Estimates, from a fitted model

# ML-estimated formation enthalpy [eV/atom]; ML-estimated thermal conductivity λ [W/(m K)]; ML-estimated Debye temperature [kelvin]; ML-estimated melting temperature [K]
Cr5Se6: -0.70 2.07 242 1366
K2Ce3Ti6SiO21: -3.3 2.14 508 1743
MgP (Pbca): -0.67 3.60 458 1418
Ba3AsN: -1.0 1.02 167 1326
SiTi2O6: -3.2 5.2 698 1847
Cu3FeSb2 (I4_132): -0.04 13.4 264 1023
H4N6Na2Sn3: -0.17 6.3 387 962
Dy2WO6: -3.3 2.73 404 2269
Fe2.83Te0.1O3.9: -1.6 5.3 512 1585
TiPb3 (P6_3/mmc): -0.08 9.2 124 881
MgLi2F4: -3.5 5.7 582 1068
Rb4ZnBr6: -1.8 0.59 133 794
Sm(PrO2)3: -3.7 2.03 358 2359
HfAlB2: -0.71 47.0 604 2429
NdSbO4 (neodymium orthoantimonate): -2.7 4.78 421 1990
Ti10Sc7: -0.08 14.1 363 1558
SrSm2CuO5 (Pnma): -3.0 2.26 403 2139
SnRh3: -0.33 21.2 314 1763
Gd3MnIn3Re2O17: -2.4 2.47 382 1593
InMo2 (Pnma): 0.11 21.3 366 1818
CaO2 (calcium peroxide): -2.3 5.5 556 1671
Tl2CoCl4: -1.1 0.62 142 662
YbEuO3: -3.6 4.25 380 2446
Ni2GdIn: -0.40 20.1 254 1457
Cs3Nb3Se4Br4: -1.4 0.82 152 1168
As4Mn12O13 (I-43m): -1.7 2.62 374 1479
BiBAs2O8: -1.7 2.54 382 1184
Pd5Pb3: -0.34 13.7 185 1096
ErSbO4: -2.7 5.6 421 2036
V2Sn5 (P4/mbm): -0.07 2.20 262 1045
ScIn4Ni: -0.39 35.5 248 1069
LaMoN3: -1.0 7.6 432 1853